La2Zr2Ga2C (No. 12) / ML-r2SCAN / plasma frequency: 2.19 eV
PdSi2 (No. 64) / ML-r2SCAN / plasma frequency: 4.64 eV
Ca3Y3Si6Pd2 (No. 12) / ML-r2SCAN / plasma frequency: 2.22 eV
Al3TaTe2C2 (No. 156) / ML-r2SCAN / plasma frequency: 2.84 eV
ZnCo36Mo6Pt12N15 (No. 8) / ML-r2SCAN / plasma frequency: 1.80 eV
Ti3Au4Sb (No. 123) / ML-r2SCAN / plasma frequency: 3.74 eV
Y3Zn9In19O4 (No. 62) / ML-r2SCAN / plasma frequency: 3.01 eV
Sc5TiCuP5 (No. 87) / ML-r2SCAN / plasma frequency: 2.37 eV
Fe2Co3Ni2 (No. 12) / ML-r2SCAN / plasma frequency: 6.28 eV
SrPt2O6 (No. 162) / ML-r2SCAN / plasma frequency: 0.92 eV
Ca3MgBi3 (No. 12) / ML-r2SCAN+rVV10 / plasma frequency: 1.46 eV
Zr3ThN (No. 63) / ML-r2SCAN / plasma frequency: 2.93 eV
Ca2Mn4C3N (No. 119) / ML-r2SCAN / plasma frequency: 2.28 eV
La3Ag2Ga7 (No. 166) / ML-r2SCAN / plasma frequency: 3.73 eV
I8Ag2Ga (No. 12) / ML-r2SCAN / plasma frequency: 2.12 eV
Ti3CuGe3 (No. 12) / ML-r2SCAN / plasma frequency: 2.24 eV